Output of a DFT surrogate (not calculations)

Calculations on glassy Si₀.₅₇Ti₀.₂₃Hf₀.₂O₂ with ML-r2SCAN+rVV10 (remark: a learned potential made the glass) yield a ρ of 3.8 g/cm3. Calculations on glassy Si₀.₆₄Ga₀.₁₅In₀.₁₄Ta₀.₀₇O₁.₈₉ with ML-r2SCAN+rVV10 (remark: a learned potential made the glass) yield a ρ of 3.5 g/cm3. With ML-r2SCAN+rVV10, we obtain for glassy La₀.₄₇Hf₀.₄₇Zr₀.₀₆O₁.₇₆₅ (remark: a learned potential made the glass) a ρ of 7.6 g/cm3. With ML-r2SCAN, we obtain for melt-quenched amorphous B₁₈Mo₅₂Ta₃₀ (remark: a learned potential made the glass) a ρ of 11.8 g/cm3.